{"formula": "Sc7Na3Se12", "sg": "C2/m, monoclinic", "xc": "ML-r²SCAN+rVV10", "cohesive energy [eV/atom]": 4.87}
{"formula": "SnIrGe3", "sg": "P3121, trigonal", "xc": "ML-r²SCAN", "cohesive energy [eV/atom]": 4.51}
{"formula": "ordered IrTe0.5Se0.5", "sg": "R3m, rhombohedral", "xc": "ML-r²SCAN", "cohesive energy [eV/atom]": 4.86}
{"formula": "Pt7Rh", "sg": "Fm-3m, cubic", "xc": "ML-r²SCAN", "cohesive energy [eV/atom]": 5.67}
{"formula": "CoBe6CuLi", "sg": "I41md, tetragonal", "xc": "ML-r²SCAN", "cohesive energy [eV/atom]": 3.72}
{"formula": "Rb3La6Sb2O3", "sg": "P63/mcm", "xc": "ML-r²SCAN+rVV10", "cohesive energy [eV/atom]": 4.62}
{"formula": "Co3Se2Cu3", "sg": "P4mm, tetragonal", "xc": "ML-r²SCAN", "cohesive energy [eV/atom]": 3.90}
{"formula": "Mg6Zn9Cu12AgBi2", "sg": "P63mc", "xc": "ML-r²SCAN", "cohesive energy [eV/atom]": 2.68}
{"formula": "Ag12CuCd12AcB24", "sg": "P31c, trigonal", "xc": "ML-r²SCAN", "cohesive energy [eV/atom]": 4.07}
{"formula": "ordered TiGa0.5Al0.5", "sg": "P4/mmm, tetragonal", "xc": "ML-r²SCAN", "cohesive energy [eV/atom]": 4.47}
{"formula": "Cu4Bi", "sg": "Pnma, orthorhombic", "xc": "ML-r²SCAN", "cohesive energy [eV/atom]": 3.42}
{"formula": "FeSrSbO", "sg": "P63mc, hexagonal", "xc": "ML-r²SCAN+rVV10", "cohesive energy [eV/atom]": 4.53}
{"formula": "Al3MnZr2", "sg": "R-3m, rhombohedral", "xc": "ML-r²SCAN", "cohesive energy [eV/atom]": 4.76}
{"formula": "SnCoS2", "sg": "P63/mmc, hexagonal", "xc": "ML-r²SCAN", "cohesive energy [eV/atom]": 3.86}
{"formula": "ScCrNa2S4", "sg": "P2/m, monoclinic", "xc": "ML-r²SCAN", "cohesive energy [eV/atom]": 4.30}
{"formula": "Si3MoN3", "sg": "P63/mmc, hexagonal", "xc": "ML-r²SCAN", "cohesive energy [eV/atom]": 5.64}
{"formula": "NbSr2S4", "sg": "I4/mmm, tetragonal", "xc": "ML-r²SCAN+rVV10", "cohesive energy [eV/atom]": 5.15}
{"formula": "Rh17Ir3MoY3", "sg": "P2/c, monoclinic", "xc": "ML-r²SCAN", "cohesive energy [eV/atom]": 5.87}
{"formula": "MgYCa2Te4", "sg": "P2/m, monoclinic", "xc": "ML-r²SCAN", "cohesive energy [eV/atom]": 3.97}
{"formula": "Ba8Bi16O47Te", "sg": "Cm", "xc": "ML-r²SCAN", "cohesive energy [eV/atom]": 4.13}
{"formula": "Mg10Be4Zn3Te15S2", "sg": "P213", "xc": "ML-r²SCAN", "cohesive energy [eV/atom]": 3.15}
{"formula": "Cd4MgSe2S3", "sg": "C2, monoclinic", "xc": "ML-r²SCAN+rVV10", "cohesive energy [eV/atom]": 3.10}
{"formula": "Mo2Cs3O6F3", "sg": "P63/mmc, hexagonal", "xc": "ML-r²SCAN", "cohesive energy [eV/atom]": 4.90}
{"formula": "YTi12AlCoGe2", "sg": "P42/mmc", "xc": "ML-r²SCAN+rVV10", "cohesive energy [eV/atom]": 5.01}
{"formula": "YSc2GaSi", "sg": "P4/nmm", "xc": "ML-r²SCAN", "cohesive energy [eV/atom]": 4.63}
{"formula": "CaLaZnSi3", "sg": "Fmmm", "xc": "ML-r²SCAN", "cohesive energy [eV/atom]": 4.19}
{"formula": "Au3NiSr2", "sg": "Pmm2, orthorhombic", "xc": "ML-r²SCAN", "cohesive energy [eV/atom]": 3.65}
{"formula": "Hf3Si2O", "sg": "R3, rhombohedral", "xc": "ML-r²SCAN+rVV10", "cohesive energy [eV/atom]": 6.82}
{"formula": "K2CdZnAs2", "sg": "Ibam", "xc": "ML-r²SCAN+rVV10", "cohesive energy [eV/atom]": 2.38}
{"formula": "IrNa2TeO6", "sg": "P-31c, trigonal", "xc": "ML-r²SCAN", "cohesive energy [eV/atom]": 4.16}
{"formula": "Tm4Co3Si12Ni", "sg": "P3m1, trigonal", "xc": "ML-r²SCAN", "cohesive energy [eV/atom]": 5.21}
{"formula": "AuFeS2", "sg": "Pna21, orthorhombic", "xc": "ML-r²SCAN", "cohesive energy [eV/atom]": 3.84}